Estimates, from a fitted model

# ML-estimated high-frequency dielectric constant; ML-estimated Debye temperature [K]
Ba₂Br₂CuO₅P₂ 3.18 258
ScFe(BO3)2 3.96 686
SrTlReO₅ 4.01 205
SnNBr 5.01 219
Co₀.₈₃Zn₀.₁₇O 4.95 486
Lu₀.₇Bi₀.₃TaO₄ (#13) 4.81 357
CuH₂ 6.5 412
IF (iodine monofluoride) (#164) 4.52 138
NaNd₆NbC₃O₁₈ 3.69 403
Pb₀.₆₉Sn₀.₃₁Se 26.6 179
NaMnO₄ (sodium permanganate) 4.17 287
In3AgS5 6.7 225
K₂Hf₆O₁₃ 3.76 419
ReHg3Cl10 3.92 127
Cs₇Mn₁₂Sb₁₂ 9.8 172
NaAg3Se2 8.1 170
Cd₀.₀₉₈₆Zn₀.₈₈₇₄Te₀.₇₅₅Ge₀.₂₅₉ 9.0 229
SmGaO₃ 4.16 513
PbZr₀.₃₁Ti₀.₆₉O₃ (#99) 5.8 305
Zn₀.₆Mg₀.₄S 4.48 342
CdFe₂S₄ 7.8 259
AgFS 4.60 179
Dy₂Se₃ (dysprosium(III) selenide) 8.0 235
Ba₁.₈₃Mg₀.₃₁Sb₁.₆₉O₆.₃₉ 3.72 384